Machine-learning estimates, not calculations

compound	functional	remark	work of separation [J/m²]
hexagonal GaN(11-20)/tetragonal MgAs₄(100) interface	ML-r2SCAN+rVV10	-	0.7
fcc Pb(100)/oP₁₀-CrB₄(100) interface	ML-r2SCAN+rVV10	-	2.32
fluorite-type HgF₂(100)/cubic KZnF₃(100) interface	ML-r2SCAN+rVV10	-	0.97
P213 RuSi(100) on Fm-3m NaH(100)	ML-r2SCAN+rVV10	-	1.44
R-3c Ti2O3(0001) on P-421m BaSe3(100)	ML-r2SCAN+rVV10	this method failed a lab check: work of separation	2.22
Pnma Ru2Si(001) on I-42d CuGaSe2(110)	ML-r2SCAN+rVV10	this method failed a lab check: work of separation	2.3
tetragonal CuAl₂(101)/orthorhombic ScAlN₂(100) [wurtzite (11-20)] interface	ML-r2SCAN+rVV10	this method failed a lab check: work of separation	1.95
cubic PbSe(111)/rhombohedral ZnTiO₃(0001) interface	ML-r2SCAN+rVV10	-	0.61
B2 TbMg(110)/bcc Cs(110) interface	ML-r2SCAN+rVV10	-	0.37
rutile IrO₂(110)/fcc Pt(100) interface	ML-r2SCAN+rVV10	-	2.43
hexagonal ZrB₂(10-11)/tetragonal Ti₂N(110) interface	ML-r2SCAN+rVV10	-	3.97
1T'-MoTe₂(001)/hexagonal MgB₂(10-10) interface	ML-r2SCAN+rVV10	-	1.26
Pnma Pt3Ge2(101) on Pnma Ni2Ge(100)	ML-r2SCAN+rVV10	-	2.42
cubic ZrN(100)/orthorhombic YSi(010) interface	ML-r2SCAN+rVV10	-	1.36
P63/mmc TaS2(0001) on P-31c Ti6O(0001)	ML-r2SCAN+rVV10	-	3.36
bcc Mo(110)/triclinic HfZrO₄(001) [baddeleyite (001)] interface	ML-r2SCAN+rVV10	this method failed a lab check: work of separation	2.18
orthorhombic CuTe(001)/hexagonal Cd(10-11) interface	ML-r2SCAN+rVV10	-	0.56
TiSi₂(010) (Cmcm)/cubic LuRh₂(100) interface	ML-r2SCAN+rVV10	-	4.73
NaTl-type LiGa(100)/orthorhombic V₃B₄(110) interface	ML-r2SCAN+rVV10	-	2.75
monoclinic Nb₆C₅(11-1)/tetragonal CrO₂(101) interface	ML-r2SCAN+rVV10	-	3.45
monoclinic NbAs₂(001)/tetragonal SnO₂(110) interface	ML-r2SCAN+rVV10	this method failed a lab check: work of separation	2.12
cubic FeNi₃(100)/cubic V₃Sb(100) interface	ML-r2SCAN+rVV10	-	4.67
cubic HoTl(110)/tetragonal BaWO₄(112) interface	ML-r2SCAN+rVV10	this method failed a lab check: work of separation	1.06
bcc Ta(100)/hexagonal PtSn(10-10) interface	ML-r2SCAN+rVV10	-	3.44
P6/mmm SrAg5(0001) on P-3m1 Ti2O(10-10)	ML-r2SCAN+rVV10	-	2.95
P-31m Ta2N(10-10) on Pnma Ru2Si(010)	ML-r2SCAN+rVV10	-	4.38
cubic Ca(110)/cubic Li₂S(110) interface	ML-r2SCAN+rVV10	this method failed a lab check: work of separation	0.83
cubic ScPd₃(100)/cubic MgAl₂O₄(100) interface	ML-r2SCAN+rVV10	this method failed a lab check: work of separation	2.61
Pnma NiSi(001) on Fd-3m C(100)	ML-r2SCAN+rVV10	this method failed a lab check: work of separation	3.43
cubic ZnAl₂O₄(110)/cubic PbTe(110) interface	ML-r2SCAN+rVV10	-	0.67
P63/mmc K3Sb(0001) on P-3m1 Pr2O2Se(0001)	ML-r2SCAN+rVV10	-	0.31
B2 VTc(100)/hexagonal Ti₂AlC(0001) interface	ML-r2SCAN+rVV10	-	4.94